Surrogate-model predictions

Formula	Theory	Remark	Ideal work of separation [J m-2]
P63/mmc Ti2InN(0001) on Pnnm InS(010)	ML-estimated r2SCAN+rVV10	this method failed a lab check: work of separation	4.02